Values estimated by a neural network (not simulated directly).

We ran ML-r2SCAN+rVV10 on Ga₂In₂BeS₇ (P2₁, #4) (remark: without LO-TO splitting) and found that its top zone-centre optical mode is 551 cm⁻¹.

We ran ML-r²SCAN on Be₂HgTe₃ (Fdd2, #43) (remark: without LO-TO splitting) and found that its top zone-centre optical mode is 479 cm⁻¹.

When Sc₄Sm₂O₉ (P1, #1) is calculated with ML-r2SCANh (remark: without LO-TO splitting), the top zone-centre optical mode is 698 cm⁻¹.

We ran ML-r²SCAN on AgSeO₃ (P2₁/c, #14) (remark: without LO-TO splitting) and found that its top zone-centre optical mode is 868 cm⁻¹.